Properties predicted by machine learning (not simulated directly)

| formula | symmetry | system | method | work function [eV] |
|---|---|---|---|---|
| VPt6Sb | P4/mmm | (212) surface | ML-DFT (r2SCAN) | 4.92 |